Surrogate-model predictions for real and hypothetical materials.

monoclinic Hf6ZnN3 (P2_1/m); ML-DFT (PBEsol); electrical resistivity at 300 K 95 micro-ohm cm
VNi3 on a GaAs(110) substrate; ML-r2SCAN with HSE06 band edges (remark: this method failed a lab check); ΦBn 0.53 eV